KInGaAu₃S₅ (P-3m1, no. 164), 300 K / ML-r2SCAN+rVV10 / heat-capacity-weighted mean anharmonic linewidth relative to frequency (%): 4.47
MgBeSe₂ (I-42d, no. 122), 300 K / ML-r2SCAN / heat-capacity-weighted mean anharmonic linewidth relative to frequency (%): 0.53
ScAuO3 (P21/m), at 300 K / ML-r2SCAN / heat-capacity-weighted mean anharmonic linewidth relative to frequency (%): 1.43
ordered Mg₀.₇₅Zn₀.₂₅Se (P-43m, no. 215), 300 K / ML-r2SCAN+rVV10 / heat-capacity-weighted mean anharmonic linewidth relative to frequency (%): 0.73